Surrogate-model predictions

crystal  method  work per unit area to separate the interface into two free surfaces [J m⁻²]
hexagonal Ru(0001) on an orthorhombic PtGe(011) substrate  estimated r2SCAN+rVV10  3